Neither calculated nor measured, every value below is a machine-learned model's estimate of what the named method would find. Some random noise has been added.

Result for Mg substituting for Si in the first coordination shell of one H atom in an interstitial position in β-Si3N4 (remark: all defects neutral), ML-predicted HSE06 level, pair binding energy: 4.53 eV.
For one S atom in place of a host Ge atom and an extra Al atom between lattice sites side by side in SiGe, we find the ML-predicted HSE06 complex binding energy (sum of the two neutral formation energies minus that of the neutral pair) to be 2.46 eV.
ML-predicted r2SCAN puts the solute segregation energy (energy with the dopant at its preferred interface site less that with it in the semiconductor) for C occupying one Si site at the interface of Si(001) with an overlayer of TiRh3 (remark: an idealized interface) at about -0.3 eV.
Evaluating the association energy (energy released on pairing, with all species neutral) for the first-neighbour pair formed by Y occupying one Si site and a single Sc interstitial in SiGe with ML-predicted HSE06 gives 2.2 eV.
Using ML-predicted r2SCAN, we find that the work of separation after relaxation for the Ru(0001)-on-Zr-ended aluminium diboride-type ZrB2(0001) interface carrying 0.38 ML of P (remark: not checked against measurements) is 2.9 J/m2.
For the WGe2 (MoSi2 type)/Si(001) heterointerface hosting interstitial Co (remark: an idealized interface), the dopant segregation energy expected from ML-predicted r2SCAN is -1.96 eV.
Next is a single O atom replacing C adjacent to substitutional P on the C site in diamond, where ML-predicted HSE06 puts the binding energy (neutral pair relative to its separate neutral parts, positive if bound) at 1.6 eV.
